{"formula": "amorphous Si0.5Sn0.5O1.71N0.19 on GaN", "xc": "ML-r2SCAN with hybrid band edges", "remark": "a learned potential made the glass; this method failed a lab check", "CBM of Si0.5Sn0.5O1.71N0.19 relative to GaN [eV]": 0.55}
{"formula": "amorphous Ti0.9Zr0.1O2 on InAs", "xc": "ML-r2SCAN with hybrid band edges", "remark": "a learned potential made the glass; this method failed a lab check", "CBM of Ti0.9Zr0.1O2 relative to InAs [eV]": 1.98}
{"formula": "a-Ge0.8Ga0.2O1.9 on a 4H-SiC substrate", "xc": "ML-r2SCAN with hybrid band edges", "remark": "a learned potential made the glass; this method failed a lab check", "CBM of Ge0.8Ga0.2O1.9 relative to 4H-SiC [eV]": -0.16}
{"formula": "amorphous Ti0.7Ge0.3O1.71N0.19 on 4H-SiC", "xc": "ML-r2SCAN with hybrid band edges", "remark": "a learned potential made the glass; this method failed a lab check", "CBM of Ti0.7Ge0.3O1.71N0.19 relative to 4H-SiC [eV]": -0.09}
{"formula": "a-Nb0.7Zr0.3O2.35 on an InAlAs2 substrate", "xc": "ML-r2SCAN with hybrid band edges", "remark": "a learned potential made the glass; this method failed a lab check", "CBM of Nb0.7Zr0.3O2.35 relative to InAlAs2 [eV]": 0.52}
{"formula": "amorphous Ge0.6Dy0.4O1.54N0.17 on GaN", "xc": "ML-r2SCAN with hybrid band edges", "remark": "a learned potential made the glass; this method failed a lab check; 4f levels left out", "CBM of Ge0.6Dy0.4O1.54N0.17 relative to GaN [eV]": 1.20}
{"formula": "a-Ca0.6Si0.4O1.02N0.25 on a GaN substrate", "xc": "ML-r2SCAN with hybrid band edges", "remark": "a learned potential made the glass; this method failed a lab check", "CBM of Ca0.6Si0.4O1.02N0.25 relative to GaN [eV]": 1.97}
{"formula": "a-Si0.7Al0.3O1.13N0.48 on a 4H-SiC substrate", "xc": "ML-r2SCAN with hybrid band edges", "remark": "a learned potential made the glass; this method failed a lab check", "CBM of Si0.7Al0.3O1.13N0.48 relative to 4H-SiC [eV]": 1.95}
{"formula": "a-Y0.6Dy0.4O1.29N0.14 on a 4H-SiC substrate", "xc": "ML-r2SCAN with hybrid band edges", "remark": "a learned potential made the glass; this method failed a lab check; 4f levels left out", "CBM of Y0.6Dy0.4O1.29N0.14 relative to 4H-SiC [eV]": -0.09}
{"formula": "amorphous Sr0.7Sc0.3O1.15 on GaN", "xc": "ML-r2SCAN with hybrid band edges", "remark": "a learned potential made the glass; this method failed a lab check", "CBM of Sr0.7Sc0.3O1.15 relative to GaN [eV]": 1.44}
{"formula": "a-Hf2Nb2O9 on a SiGe substrate", "xc": "ML-r2SCAN with hybrid band edges", "remark": "a learned potential made the glass; this method failed a lab check", "CBM of Hf2Nb2O9 relative to SiGe [eV]": 0.87}
{"formula": "a-Sr0.6Sn0.4O1.02N0.25 on a GaN substrate", "xc": "ML-r2SCAN with hybrid band edges", "remark": "a learned potential made the glass; this method failed a lab check", "CBM of Sr0.6Sn0.4O1.02N0.25 relative to GaN [eV]": 0.13}